These calculated values have been blurred a little, so none is exact.

Approximate DFT-r2SCAN predicts the highest solute-jump saddle-point energy E_sp for V_Sn-mediated Si_Sn diffusion in rutile tin dioxide (q=-4) to be about 2.30 eV.
Applied to Be on In's site next to C on P's site in zinc-blende InP (F-43m) (remark: Be_In–C_P(+3) has rearranged away from the named sites), approximate DFT-HSE06 gives the metastable (3+/2+) charge transition level below the CBM as about 1.1 eV.
With exchange and correlation described by approximate r2SCAN+rVV10 with HSE06 band edges, the conduction band offset (top layer relative to the bottom layer) for PtSTe on WSi2N4 is 0.1 eV.
The approximate DFT-r2SCAN result for the impurity-induced band-offset change (Ge minus Si) of Pb in place of Ge or Si at the interface of Ge on Si(001) (1.69×10¹⁴ per cm²) is -0.04 eV.
The work of separation (WoS) obtained with approximate r2SCAN+rVV10 for a film of Sb (0001) on Ru-terminated RuSi (111) is about 1.7 J/m².
We consider V_Mg-mediated In_Mg diffusion in rock-salt magnesium oxide (q=-1), for which the approximate DFT-r2SCAN migration barrier for 3D diffusion is 2.19 eV.
For phosphorus substituted for germanium or silicon at the interface of Si0.5Ge0.5 grown on Si(110) (1.19 x 10^14 cm^-2) (remark: the alloy is an ordered stand-in), the solute partitioning energy from silicon into Si0.5Ge0.5 expected from approximate DFT-r2SCAN is about 0.20 eV.
For the relative energy E_rel on an interior Si lattice site (main interface site taken as zero) of the Si/Si0.75Ge0.25(001) heterostructure with C replacing an interfacial Ge or Si atom (1.66 x 10^14 cm^-2) (remark: the alloy is an ordered stand-in), approximate DFT-HSE06 yields 0.0 eV.
Here the E_seg at the most stable site for the Rh(Ca) alloy at 800 K is given by approximate DFT-r2SCAN as about -1.54 eV.
In this work, the conduction band offset (top layer relative to the bottom layer) for 1L-MoS2/1L-GaS at the approximate r2SCAN+rVV10 with HSE06 band edges level is -0.53 eV.
The approximate r2SCAN (VASP, relaxed) result for the energy of segregation from the bulk of P in a void of the film (site 1, with 4 Ti, 2 Ge and 1 Si as neighbours) at a contact of amorphous Ti0.62(Si,Ge)0.38 on Si0.5Ge0.5, sample 4 is about -1.04 eV.
In the approximate DFT-r2SCAN description of substitutional C on the As site at the Al0.25Ga0.75As/GaAs(001) interface (1.56 x 10^14 cm^-2), the energy change on moving the impurity from the main interface site to the As site in the first atomic layer of Al0.25Ga0.75As is about 0.00 eV.
The approximate DFT-HSE06 binding energy for neutral defects (> 0 is attractive) for the complex formed by Be replacing Al and an As vacancy in zinc-blende aluminum arsenide is 2.53 eV.
Density functional theory with approximate DFT-r2SCAN puts the E(d = 4.44 Å) − E(nearest pair) for q = 0 (lowest found) for the complex formed by Se replacing S and a S vacancy in molybdenite (molybdenum disulfide) (P63/mmc) at about -0.22 eV.
Approximate r2SCAN with HSE06 band edges | 4H-SiC (000-1) with an IrGe overlayer (remark: this method failed its lab check) | p-type SBH | about 1.7 eV
With the approximate DFT-r2SCAN functional, the segregation energy from bulk Si0.75Ge0.25 for the Si/Si0.75Ge0.25(001) heterostructure with Zn replacing an interfacial Ge or Si atom (0.83 x 10^14 cm^-2) (remark: the alloy is an ordered stand-in) works out to 0.0 eV.
For a system consisting of 1L-HfS2/1L-GeBi2Te4 (remark: this method failed a lab check: barrier for holes), the approximate r2SCAN+rVV10 with HSE06 band edges valence band offset (bottom layer relative to the top layer) is 1.67 eV.
